ML-HSE06 + spin-orbit coupling gives Si0.71875Ge0.28125/Si0.53125Ge0.46875 on GaSb(001) (remark: this method failed a lab check) an electron barrier from the first layer into the second of 0.11 eV.
ML-HSE06 + spin-orbit coupling predicts that the interface of InP0.8125As0.1875 with InP0.4375As0.5625 grown on InAs(001) (remark: this method failed a lab check) has an electron barrier from the first layer into the second of -0.17 eV.
ML-HSE06 + spin-orbit coupling gives the interface of In0.625Al0.0625Ga0.3125Sb with GaSb0.6875As0.3125 grown on GaAs0.375Sb0.625(110) (remark: this method failed a lab check) an electron barrier from the first layer into the second of 0.07 eV.
ML-HSE06 + spin-orbit coupling gives the interface of In0.25Al0.625Ga0.125N with GaN grown on In0.0625Al0.9375N(10−10) (remark: this method failed a lab check) an electron barrier from the first layer into the second of 0.11 eV.
ML-HSE06 + spin-orbit coupling predicts that InSb/Cd0.875Mg0.125Te on In0.8125Al0.1875Sb(001) (remark: this method failed a lab check) has an electron barrier from the first layer into the second of 0.55 eV.
ML-HSE06 + spin-orbit coupling predicts that the interface of In0.3125Al0.6875As0.0625P0.9375 with Ge grown on AlP(001) (remark: this method failed a lab check) has an electron barrier from the first layer into the second of 0.21 eV.
ML-HSE06 + spin-orbit coupling gives the interface of AlAs with Si0.28125Ge0.59375Sn0.125 grown on GaAs(001) (remark: this method failed a lab check) an electron barrier from the first layer into the second of 0.02 eV.
ML-HSE06 + spin-orbit coupling predicts that In0.0625Ga0.9375As0.375Sb0.625/Al0.6875Ga0.3125As on GaAs(110) (remark: this method failed a lab check) has an electron barrier from the first layer into the second of 0.28 eV.
ML-HSE06 + spin-orbit coupling gives the interface of Ga0.625Al0.375Sb with InAs grown on GaSb(001) (remark: this method failed a lab check) an electron barrier from the first layer into the second of -1.23 eV.
ML-HSE06 + spin-orbit coupling gives the interface of Cd0.5Zn0.5Se with In0.3125Ga0.6875As0.9375P0.0625 grown on GaAs(001) (remark: this method failed a lab check) an electron barrier from the first layer into the second of 0.04 eV.
ML-HSE06 + spin-orbit coupling predicts that the interface of In0.5625Ga0.4375As0.875P0.125 with In0.3125Al0.6875As0.4375P0.5625 grown on AlP(001) (remark: this method failed a lab check) has an electron barrier from the first layer into the second of 0.14 eV.
ML-HSE06 + spin-orbit coupling gives the interface of Ga0.1875In0.8125As with In0.5Al0.0625Ga0.4375As grown on InP(001) (remark: this method failed a lab check) an electron barrier from the first layer into the second of 0.21 eV.